triclinic Sr6In6Ge5Te8Se18 (space group P-1); ML-r2SCAN+rVV10; hole mass: 2.4 m_e
Se0.48As0.31In0.21 glass; ML-r2SCAN+rVV10 (remark: a learned potential made the glass); density: 5.1 g/cm³